Formula & Method & Remark & Dielectric constant κ (static) \\
\hline
a-Hf0.1Se0.9 & ML-r2SCAN & a learned potential made the glass & 10.0 \\
a-Al0.41Ta0.37Hf0.15Si0.07O1.98 & ML-r2SCAN & a learned potential made the glass & 12.5 \\
a-Fe30H23Si47 (2.571 g/cc) & ML-r2SCAN & a learned potential made the glass & 17.5 \\
amorphous Zn56Sn32Si12 oxide & ML-r2SCAN & a learned potential made the glass & 12.8 \\
a-B10C39Mn51 (2.814 g/cc) & ML-r2SCAN & a learned potential made the glass & 14.0 \\
a-Al0.6La0.4OxNy (N/(N+O) = 0.32) & ML-r2SCAN & a learned potential made the glass & 17.3 \\
amorphous Ge28Se54Te18 & ML-r2SCAN & a learned potential made the glass & 10.5 \\
a-B12Si36Ti52 (2.691 g/cc) & ML-r2SCAN & a learned potential made the glass & 17.7 \\
a-Hf0.71B0.29OxNy (N/(N+O) = 0.16) & ML-r2SCAN & a learned potential made the glass & 16.2 \\
a-As46Ga25Se29 & ML-r2SCAN & a learned potential made the glass & 14.2 \\
a-Zr0.46Ti0.26Ga0.17Al0.11O1.86 & ML-r2SCAN & a learned potential made the glass & 20.6 \\
amorphous In65Sn17Al12Hf6 oxide & ML-r2SCAN & a learned potential made the glass & 15.5 \\
a-Al0.4Hf0.39Ta0.21O1.905 & ML-r2SCAN & a learned potential made the glass & 14.8 \\
amorphous In44Sn43Hf13 oxide & ML-r2SCAN & a learned potential made the glass & 16.0 \\
a-Si0.82La0.11P0.07O1.98 & ML-r2SCAN & a learned potential made the glass & 5.39 \\
amorphous Se67Nb19Ba14 oxide & ML-r2SCAN & a learned potential made the glass & 12.8 \\
a-Ge67Se27Si6 & ML-r2SCAN & a learned potential made the glass & 20.3 \\
amorphous Ge33Te18Se49 & ML-r2SCAN & a learned potential made the glass & 12.3 \\
a-Al0.61La0.23Nb0.16OxNy (N/(N+O) = 0.85) & ML-r2SCAN & a learned potential made the glass & 17.9 \\
a-Si0.5P0.29Zn0.11Ba0.1O1.935 & ML-r2SCAN & a learned potential made the glass & 5.58 \\
a-Ge0.42N0.29H0.29 (2.262 g/cc) & ML-r2SCAN & a learned potential made the glass & 12.0 \\
a-Si0.57K0.18Ge0.17Mg0.08O1.65 & ML-r2SCAN & a learned potential made the glass & 5.57 \\
amorphous Nb56Y44 oxynitride with 16% N & ML-r2SCAN & a learned potential made the glass & 23.9 \\
a-As14Se80Te6 & ML-r2SCAN & a learned potential made the glass & 10.7 \\
amorphous In72Zn15P13 oxide & ML-r2SCAN & a learned potential made the glass & 14.3 \\
amorphous Si74Al26 oxynitride with 41% N & ML-r2SCAN & a learned potential made the glass & 6.85 \\
a-B0.36Al0.31Ge0.21Si0.12O1.665 & ML-r2SCAN & a learned potential made the glass & 5.35 \\
a-Sn0.51Ga0.36In0.13O1.755 & ML-r2SCAN & a learned potential made the glass & 13.9 \\
a-Si0.95B0.05OxNy (N/(N+O) = 0.48) & ML-r2SCAN & a learned potential made the glass & 5.88 \\
amorphous Hf44Si24Sr19Zr13 oxide & ML-r2SCAN & a learned potential made the glass & 13.5 \\
a-Sn0.68Ti0.32O2 & ML-r2SCAN & a learned potential made the glass & 17.3 \\
amorphous Ba84Mo16 oxide & ML-r2SCAN & a learned potential made the glass & 16.0 \\